Q: What does ML-HSE06 + spin-orbit coupling give for Ge0.875Sn0.125/Zn0.375Cd0.625S on GaAs(001) (remark: this method failed a lab check)?
A: The hole barrier from the first layer into the second is 2.18 eV.